Mg3K2GeP4 (Ibam), temperature: 300 / ML-r²SCAN / average LTC at 300 K excluding isotope scattering, from r2SCAN Boltzmann transport calculations 1.76 W/mK
CaGe2S5 (Cmce), temp. 300 K / ML-r²SCAN / κ_L (isotopically pure) 0.99 W/mK
BaScS2Se2 (P21), temperature: 300 / ML-r²SCAN / average LTC at 300 K excluding isotope scattering, from r2SCAN Boltzmann transport calculations 0.93 W/mK
CsInO2 (Pmmm), at 300 K / ML-r²SCAN / κ_L (isotopically pure) 4.7 W/mK